# Properties predicted by machine learning for possibly hypothetical materials (not first-principles results)

According to ML-r2SCAN+U, orthorhombic Cr<sub>2</sub>SiO<sub>6</sub> (space group Pnnm) has a free-carrier plasma frequency of 0.57 eV.

According to ML-DFT-r2SCAN, LaCuZn11 (space group C2/m) has a free-carrier plasma frequency of 5.22 eV.